Predictions of a model fitted to DFT for known or invented materials (not simulated directly)

With ML-DFT (r2SCAN), we obtain for amorphous Si0.82Al0.18OxNy (N/(N+O) = 0.08) (remark: a learned potential made the glass) an energy of formation of -2.75 eV per atom.

Calculations on Ca4InGaO6F2 [#129] with ML-DFT (r2SCAN) (remark: without LO-TO splitting) yield a highest phonon wavenumber at q = 0 (without LO–TO splitting) of 713 1/cm.

Calculations on a MoSi2(001) contact to PbCl2(001) with ML-r2SCAN+rVV10 with HSE06 band edges (remark: this method failed a lab check) yield a Schottky barrier to the conduction band of 1.21 eV.

Calculations on Ca12La3SbAs3Se12N3 [#40] with ML-r2SCAN+rVV10 yield a bulk modulus B0 of 54 GPa.

With ML-r2SCAN+D3, we obtain for amorphous Ge16S59Sb25 (remark: a learned potential made the glass) an energy of formation of -0.22 eV per atom.

With ML-HSE06 + SOC, we obtain for the InAlAs (In fraction 0.875)/InAlSb (In fraction 0.0625) heterojunction, pseudomorphic on GaSb(001) (remark: this method failed a lab check) a barrier height for electrons going from In0.875Al0.125As to In0.0625Al0.9375Sb of 1.25 eV.

Calculations on C16H6O10V2 [I4122] with ML-r2SCAN+rVV10 yield an electron effective mass m* of 4.8 mₑ.

With ML-hybrid DFT (HSE06), we obtain for oxygen-site fluorine in AlTaO4 (aluminium tantalate) [#12] (remark: further charges may be stable) an ε(+/0) − Ev of 4.79 eV.

With ML-DFT (r2SCAN), we obtain for a W3Si gate electrode on SiO2 (remark: a learned potential made the glass) a work of adhesion Wad for rigid separation of 0.91 J/m2.

With ML-r2SCAN+rVV10 with HSE06 band edges, we obtain for CaMg2Sb2(0001) on a cubic ZrO2(111) substrate a barrier height for holes going from CaMg2Sb2 to ZrO2 of 4.38 eV.

Calculations on BaCaO2 [#123] with ML-r2SCAN+rVV10 yield a predicted energy band gap of 2.40 eV.

Calculations on Mn migration by the vacancy mechanism in MnUO4 [Cmmm] (charge: 3, path: the easiest) with ML-r2SCAN on a learned potential's paths yield a migration barrier Em of 1.12 eV.

Calculations on a crystalline TaYN2 gate electrode on ZrO2 with ML-DFT (r2SCAN) (remark: a learned potential made the glass; this method failed a lab check) yield a Φm,eff of 3.59 eV.

With ML-r2SCAN+rVV10, we obtain for the MgI2(0001)/KTbS2(0001) interface (remark: this method failed a lab check) a work per unit area to separate the interface into two free surfaces of 0.14 J/m2.

Calculations on YIrSe3 [Pnma] with ML-HSE06+D3 yield a high-frequency relative permittivity of 12.3.

Calculations on a dilute Au solute in Cu [Im-3m] with ML-DFT (r2SCAN) yield a solution energy relative to the elemental solute of 0.13 eV.

Calculations on a pair of P_Se and Se_P antisite defects in Zn3P2Se8 [#118] (charge: 0) with ML-DFT (r2SCAN) yield a total energy change on exchanging the positions of two nearby atoms of 3.14 eV.

With ML-r2SCAN+rVV10, we obtain for amorphous Si71Al25Mo4 oxynitride with 39% N (remark: a learned potential made the glass) a formation energy E_f of -2.18 eV per atom.

Calculations on a neutral O vacancy in LaBi3O6 [P21/m] (O-rich) with ML-r2SCAN+rVV10 yield an energy of formation of 3.22 eV.

With ML-DFT (r2SCAN), we obtain for KTlMgSnO4(11-20) surface [#161] an E_surf of 0.66 J/m2.

Calculations on Ir(001) in contact with RuSi(110) with ML-r2SCAN+rVV10 (remark: this method failed a lab check) yield a reversible work per unit area to separate the interface into two free surfaces of 5.09 J/m2.

Calculations on P21/m HfSe3(001) on F-43m GaSb(110) with ML-r2SCAN+rVV10 with HSE06 band edges yield a barrier height for holes going from HfSe3 to GaSb of -0.77 eV.

Calculations on K2SeCl4 [I4/mmm] with ML-r2SCAN+rVV10 yield an electron effective mass m* of 0.87 mₑ.

Calculations on Hf4CON2 [P2/m] with ML-DFT (r2SCAN) yield a bulk modulus B0 of 254 GPa.

Calculations on the (112) surface of CePt8 [I4/mmm] with ML-DFT (r2SCAN) yield a work function of 4.64 eV.

With ML-DFT (r2SCAN), we obtain for Ag2HfSe2S [#71] an effective mass of holes of 0.46 mₑ.

With ML-r2SCAN+rVV10, we obtain for amorphous SiO2/Y2O3-doped MgO (11.8 mol% SiO2 and 7.5 mol% Y2O3) (remark: a learned potential made the glass) a density ρ of 3.37 g/cm³.

Calculations on RhAg4(121) surface [#87] with ML-RPBE yield an O adsorption energy (RPBE) of 1.23 eV.

With ML-hybrid DFT (HSE06), we obtain for K2HSiO4 [#7] a predicted energy band gap of 5.75 eV.

Calculations on a (111) slab of Mn2TiO4 (manganese orthotitanate) [#227] with ML-r2SCAN+U yield an E_surf of 1.30 J/m2.

Calculations on amorphous Al24Ni29P7Ti40 with ML-DFT (r2SCAN) (remark: a learned potential made the glass) yield a density ρ of 5.24 g/cm³.

Calculations on Na2Cu4Ir3O3 [#174] with ML-r2SCAN+U (remark: without LO-TO splitting) yield a highest phonon wavenumber at q = 0 (without LO–TO splitting) of 688 1/cm.